Estimated by a model fitted to DFT

[ML-predicted r2SCAN] wurtzite BeO, Zr_Be with a neighbouring V_Be in the 0 charge state: hopping barrier for long-range diffusion = 2.47 eV
[ML-estimated r2SCAN] 3C-SiC, Ru_int in the 0 charge state: rate-limiting migration barrier = 2.18 eV
[surrogate HSE06] zinc-blende ZnTe, +2 state of Si on interstitial sites: migration energy = 0.77 eV
[surrogate HSE06] ZnO in P63mc, interstitial helium diffusion, wurtzite, charge +2: diffusion barrier = 1.06 eV